Estimates for ideal, clean interfaces

cubic La(111)/monoclinic PbTi3O7(001) interface by estimated r²SCAN+rVV10 (remark: this method failed a lab check: work of separation) => work of separation 2.64 J/m²